Estimated by a model fitted to DFT

* monoclinic TaSb2(20-1)/cubic CsF(100) junction: ML-predicted r²SCAN+rVV10 (remark: this method failed a lab check: work of separation) work of separation 0.29 J/m²
* orthorhombic ZrSi(001)/cubic InAs(110) junction: ML-predicted r²SCAN+rVV10 (remark: this method failed a lab check: work of separation) work of separation 1.43 J/m²